# Machine-learning estimates

ML-r2SCAN+rVV10 run on amorphous Ta48Nb29Si23 oxide (remark: a learned potential made the glass) finished: material density = 5.29 g cm⁻³
ML-r2SCAN+rVV10 run on amorphous Ta81Hf19 oxide (remark: a learned potential made the glass) finished: material density = 7.85 g cm⁻³